A fitted model's guesses for known or invented materials (not first-principles results).

In2 La3 S1 (No. 65) / ML-r2SCAN / universal anisotropy 2.78
Ag1 Al1 Au2 Y4 (No. 166) / ML-r2SCAN / universal anisotropy 0.36
Cu2 Lu1 Rh4 Si4 Sr2 (No. 82) / ML-r2SCAN / universal anisotropy 0.68
Ge2 Li1 N3 (No. 36) / ML-r2SCAN / universal anisotropy 0.106
HfNiIrPd (Pmmm) / ML-r2SCAN / universal anisotropy 0.42
Cr1 S3 Th1 (No. 62) / ML-r2SCAN / universal anisotropy 0.36
K1 Se2 Y1 (No. 166) / ML-r²SCAN+rVV10 / universal anisotropy 0.56
Sc2AlCrO6 (P21/c) / ML-r2SCAN / universal anisotropy 0.158
Na3 O10 S2 V1 (No. 4) / ML-r2SCAN / universal anisotropy 0.61
Ni3Pb(PO4)4 (Pm) / ML-r²SCAN+U / universal anisotropy 0.29
Ca7 N9 Nb1 Si2 (No. 11) / ML-r2SCAN / universal anisotropy 0.35
Au6 Mg1 (No. 123) / ML-r2SCAN / universal anisotropy 0.91
Ag1 Nb3 O8 (No. 11) / ML-r2SCAN / universal anisotropy 2.19
Ni3 Pt3 Zr2 (No. 47) / ML-r2SCAN / universal anisotropy 0.213
B2 Nd2 O10 Sr1 Yb2 (No. 198) / ML-r2SCAN / universal anisotropy 0.125
B4 Ge1 Mn1 Si1 Ta5 (No. 123) / ML-r2SCAN / universal anisotropy 0.37
RbHSO₄ (rubidium hydrogen sulfate) (No. 1) / ML-r2SCAN / universal anisotropy 1.02
C3 Ga1 In2 Mo4 Nb2 (No. 11) / ML-r2SCAN / universal anisotropy 0.35
K3 Mn1 O2 (No. 62) / ML-r2SCAN / universal anisotropy 0.52
Na2 S6 Ta2 W1 (No. 36) / ML-r2SCAN / universal anisotropy 2.71
Cd1 Mg1 Se2 (No. 31) / ML-r²SCAN+rVV10 / universal anisotropy 0.40
Ag1 Ir2 Mn1 O8 (No. 2) / ML-r²SCAN+U / universal anisotropy 2.14
Ge1 Pd3 (No. 127) / ML-r2SCAN / universal anisotropy 0.59
Ca3Y4Mg2Fe5Sn3Ge3 (Cmcm) / ML-r2SCAN / universal anisotropy 0.270
As5 Be1 Cu1 Hg1 La2 Ni5 (No. 123) / ML-r2SCAN / universal anisotropy 0.41
B2 Lu1 Rh3 (No. 191) / ML-r2SCAN / universal anisotropy 0.211
Ba2 Pt3 Sn1 Y3 (No. 38) / ML-r2SCAN / universal anisotropy 0.40
Er4 La2 Mg4 Re1 W3 (No. 111) / ML-r2SCAN / universal anisotropy 0.56
La1 Sc1 Si3 (No. 63) / ML-r2SCAN / universal anisotropy 0.44
B4 Ba5 Gd4 (No. 12) / ML-r²SCAN+rVV10 / universal anisotropy 2.78
As2 Si1 Ti5 (No. 140) / ML-r2SCAN / universal anisotropy 0.141
Bi1 P2 S1 Sc4 (No. 10) / ML-r2SCAN / universal anisotropy 0.43